# Approximate values from a learned model for possibly hypothetical materials (not first-principles results)

monoclinic Hf4Ti2Si3Ge3 (P21/m, #11) by ML-r²SCAN → lowest plasma frequency 2.26 eV
Y7Al4CoGeRh3 (I4mm) by ML-r²SCAN → lowest plasma frequency 1.65 eV
orthorhombic LuTaNbFeB6 (Cmcm, #63) by ML-r²SCAN → lowest plasma frequency 2.27 eV
tetragonal MgAu2Zn2 (I4/mmm, #139) by ML-r²SCAN → lowest plasma frequency 6.70 eV
tetragonal Ba3AgZn4 (P4/mmm, #123) by ML-r²SCAN → lowest plasma frequency 3.14 eV
Sc3Mg2Cu3 (Immm) by ML-r²SCAN → lowest plasma frequency 3.67 eV
CePd4Al8 (I4/mmm) by ML-r²SCAN → lowest plasma frequency 3.11 eV
tetragonal Rh2InGa (I4/mmm, #139) by ML-r²SCAN → lowest plasma frequency 5.08 eV
monoclinic AlSi6 (C2/c, #15) by ML-r²SCAN → lowest plasma frequency 1.94 eV
C2NiPdN (P4/mmm) by ML-r²SCAN → lowest plasma frequency 3.36 eV
Ag2Au8Ga (C2/m) by ML-r²SCAN → lowest plasma frequency 6.37 eV
Si2HfNiCu2Al3 (Amm2) by ML-r²SCAN → lowest plasma frequency 2.95 eV